Output of a DFT surrogate for materials that may not exist (not simulated directly):

When monoclinic Nb2O5(100) deposited on tetragonal AgTaF6(102) is calculated with ML-r2SCAN+rVV10 with HSE06 band edges, the valence band lineup (Nb2O5 measured from AgTaF6) is -0.75 eV.
We ran ML-r²SCAN on SrScSi4N7 (space group P63mc) and found that its me* is 0.82 m_e.
We ran ML-r²SCAN on melt-quenched amorphous Ta0.75W0.25O2.625 (remark: a learned potential made the glass) and found that its low-frequency dielectric constant is 17.2.
We ran ML-r²SCAN on Y4ScTi2Co3Si2Ni3 (space group P63/mmc) and found that its plasma frequency ωp is 2.00 eV.
We ran ML-HSE on amorphous Al91Mg9 oxynitride with 6% N (remark: a learned potential made the glass) and found that its predicted electronic gap counting tail states is 4.49 eV.
When rhombohedral CaSnF6(01-12) covered by tetragonal TaMoN(001) is calculated with ML-r2SCAN+rVV10 with HSE06 band edges (remark: this method failed a lab check), the n-type barrier height is 0.90 eV.
We ran ML-r2SCAN+rVV10 on a (100)-oriented surface of SiSbPO7 (space group I4/mcm) and found that its valence band maximum below the vacuum level is 8.51 eV.
When a cubic LaPt2(110)/orthorhombic LaGaO3(001) junction is calculated with ML-r2SCAN+rVV10 (remark: this method failed a lab check), the work of separation is 2.10 J m-2.
When amorphous Si44B40Ba16 oxynitride with 48% N is calculated with ML-r2SCAN+rVV10 (remark: a learned potential made the glass), the E is 76 GPa.
We ran ML-r²SCAN on Ra2HfO4 (radium hafnium oxide) (space group I4/mmm) (remark: without LO-TO splitting) and found that its top zone-centre optical mode is 534 cm^-1.
We ran ML-r2SCAN with hybrid band edges on amorphous Si0.8Ga0.2O1.9 on Ge (remark: a learned potential made the glass; this method failed a lab check) and found that its conduction band offset (Si0.8Ga0.2O1.9 relative to Ge) is 3.47 eV.
When a cubic LiI(100)/cubic ZnS(111)A junction, fit 2 is calculated with ML-r2SCAN+rVV10 (remark: this method failed a lab check), the work of separation is 0.51 J m-2.